A fitted model's guesses for possibly hypothetical materials (not simulated directly):

- Ca3RuInP4 (010) (space group #9): ML-DFT (r2SCAN) WF 3.67 eV
- CaFeH3 (111) (space group #221): ML-DFT (r2SCAN) WF 3.01 eV
- Y2NiIr3 (space group R-3m), (01-18) surface: ML-DFT (r2SCAN) WF 3.80 eV
- LuAu4 (space group I4/m), (310) surface: ML-DFT (r2SCAN) WF 4.45 eV
- LiVCo2 (space group Fm-3m), (210) surface: ML-r²SCAN+rVV10 WF 3.83 eV
- zirconium monosilicide (ZrSi) (space group #62), (210) surface: ML-DFT (r2SCAN) WF 4.11 eV
- NbIrSi (101) (space group #62): ML-DFT (r2SCAN) WF 4.27 eV
- ordered Cs2.5Rb2.5Au6 (001) (space group #6): ML-DFT (r2SCAN) WF 1.62 eV
- MgCrRu2 (space group P4/mmm), (210) surface: ML-DFT (r2SCAN) WF 4.02 eV
- BaZrCrS3 (10-11) (space group #166): ML-DFT (r2SCAN) WF 2.85 eV
- Sc2Rh (001) (space group #139): ML-DFT (r2SCAN) WF 3.14 eV
- NiPtAl (103) (space group #107): ML-DFT (r2SCAN) WF 4.80 eV
- HfCa5N4 (space group Fddd), (010) surface: ML-DFT (PBEsol) WF 2.62 eV
- CaAu3Si2 (001) (space group #62): ML-DFT (r2SCAN) WF 4.20 eV
- Sn2PaS4 (110) (space group #139): ML-r²SCAN+rVV10 WF 4.14 eV
- HfAu (space group Pm-3m), (110) surface: ML-DFT (r2SCAN) WF 4.17 eV